Estimates for ideal, clean interfaces

{"formula": "cubic CdF2 (111) with a rhombohedral CrBr3 (0001) overlayer", "xc": "surrogate r2SCAN+rVV10", "interfacial work of separation [J/m²]": 0.29}
{"formula": "cubic Au (111) with a cubic TbAs (100) overlayer", "xc": "surrogate r2SCAN+rVV10", "interfacial work of separation [J/m²]": 1.56}
{"formula": "Pm-3m HoHg(110) on Pm-3n Mo3Ga(110)", "xc": "surrogate r2SCAN+rVV10", "interfacial work of separation [J/m²]": 3.41}
{"formula": "trigonal PdTe2 (0001) with an orthorhombic IrGe (011) overlayer", "xc": "surrogate r2SCAN+rVV10", "interfacial work of separation [J/m²]": 1.23}
{"formula": "cubic YZn (100) with a tetragonal CoPt (001) overlayer", "xc": "surrogate r2SCAN+rVV10", "interfacial work of separation [J/m²]": 3.93}
{"formula": "Fm-3m Ir(111) on C2/c ZnSiO3(110)", "xc": "surrogate r2SCAN+rVV10", "remark": "this method failed a lab check: work of separation", "interfacial work of separation [J/m²]": 1.42}
{"formula": "tetragonal SnO2 (110) with an orthorhombic KO (110) overlayer", "xc": "surrogate r2SCAN+rVV10", "interfacial work of separation [J/m²]": 1.56}
{"formula": "hexagonal Zr5Al3C (10-10) with a cubic Po (100) overlayer", "xc": "surrogate r2SCAN+rVV10", "interfacial work of separation [J/m²]": 1.91}
{"formula": "hexagonal ThIr5 (10-10) with a hexagonal Ti (10-11) overlayer", "xc": "surrogate r2SCAN+rVV10", "interfacial work of separation [J/m²]": 6.3}
{"formula": "monoclinic Y2Si2O7 (110) with an orthorhombic Ag2SO4 (111) overlayer", "xc": "surrogate r2SCAN+rVV10", "interfacial work of separation [J/m²]": 1.06}
{"formula": "P-3m1 PtTe2(0001) on Pm-3m TmTl(110)", "xc": "surrogate r2SCAN+rVV10", "interfacial work of separation [J/m²]": 1.42}
{"formula": "cubic RbGeI3 (110) with an orthorhombic SrRuO3 (010) overlayer", "xc": "surrogate r2SCAN+rVV10", "remark": "this method failed a lab check: work of separation", "interfacial work of separation [J/m²]": 0.52}
{"formula": "tetragonal MnIr (110) with a hexagonal Ni3N (0001) overlayer", "xc": "surrogate r2SCAN+rVV10", "interfacial work of separation [J/m²]": 4.57}
{"formula": "Cu (111) on a V-ended V3Si (001) (A15 type) substrate", "xc": "surrogate r2SCAN+rVV10", "remark": "this method has passed no lab check, and failed one on pairs that react", "interfacial work of separation [J/m²]": 3.2}
{"formula": "hexagonal VB2 (10-11) with a cubic Cr (111) overlayer", "xc": "surrogate r2SCAN+rVV10", "interfacial work of separation [J/m²]": 3.94}
{"formula": "orthorhombic HfSi (001) with a trigonal Ti2O (0001) overlayer", "xc": "surrogate r2SCAN+rVV10", "interfacial work of separation [J/m²]": 3.93}
{"formula": "hexagonal ZnS (0001)A with a cubic Nb3Te (111) overlayer", "xc": "surrogate r2SCAN+rVV10", "remark": "this method failed a lab check: work of separation", "interfacial work of separation [J/m²]": 2.4}
{"formula": "cubic PdCu3 (100) with a cubic VRh3 (100) overlayer", "xc": "surrogate r2SCAN+rVV10", "interfacial work of separation [J/m²]": 5.07}
{"formula": "orthorhombic PtSi (011) with a cubic Ag (100) overlayer", "xc": "surrogate r2SCAN+rVV10", "interfacial work of separation [J/m²]": 2.12}
{"formula": "orthorhombic CaAg (001) with a tetragonal TiAl (101) overlayer", "xc": "surrogate r2SCAN+rVV10", "interfacial work of separation [J/m²]": 1.94}
{"formula": "CuAu(101) on Sc2Si2O7(110) (thortveitite structure)", "xc": "surrogate r2SCAN+rVV10", "remark": "this method failed a lab check: a work of adhesion's change between two substrates", "interfacial work of separation [J/m²]": 0.66}
{"formula": "orthorhombic Sr3As4 (110) with a cubic Ge (110) overlayer", "xc": "surrogate r2SCAN+rVV10", "interfacial work of separation [J/m²]": 1.06}
{"formula": "orthorhombic CsCuO (110) with a hexagonal C (0001) overlayer", "xc": "surrogate r2SCAN+rVV10", "remark": "this method failed a lab check: work of separation", "interfacial work of separation [J/m²]": 0.28}
{"formula": "tetragonal K2MgH4 (001) with a cubic YPd3 (100) overlayer", "xc": "surrogate r2SCAN+rVV10", "remark": "this method failed a lab check: work of separation", "interfacial work of separation [J/m²]": 0.93}
{"formula": "Fd-3m SrPd2(110) on Pm-3m ScPt3(110)", "xc": "surrogate r2SCAN+rVV10", "interfacial work of separation [J/m²]": 3.65}
{"formula": "P21/c Ba2TiO4(10-1) on Fm-3m CeO2(110)", "xc": "surrogate r2SCAN+rVV10", "interfacial work of separation [J/m²]": 1.18}
{"formula": "tetragonal BaCu2O2 (100) with a rhombohedral Bi2Te3 (0001) overlayer", "xc": "surrogate r2SCAN+rVV10", "interfacial work of separation [J/m²]": 0.54}
{"formula": "I41/amd BaCu2O2(100) on I4/mmm KAgO(101)", "xc": "surrogate r2SCAN+rVV10", "interfacial work of separation [J/m²]": 0.88}
{"formula": "trigonal La2O3 (0001) with a trigonal Zr5Te6 (10-10) overlayer", "xc": "surrogate r2SCAN+rVV10", "remark": "this method failed a lab check: work of separation", "interfacial work of separation [J/m²]": 1.15}
{"formula": "cubic Na3OCl (110) with a cubic NdMg2 (110) overlayer", "xc": "surrogate r2SCAN+rVV10", "remark": "this method failed a lab check: work of separation", "interfacial work of separation [J/m²]": 1.3}
{"formula": "trigonal Ba5Ta4O15 (0001) with a cubic SrTl (111) overlayer", "xc": "surrogate r2SCAN+rVV10", "remark": "this method failed a lab check: work of separation", "interfacial work of separation [J/m²]": 1.53}
{"formula": "rhombohedral MnTiO3 (01-12) with a cubic YAg (110) overlayer", "xc": "surrogate r2SCAN+rVV10", "remark": "this method failed a lab check: work of separation", "interfacial work of separation [J/m²]": 2.2}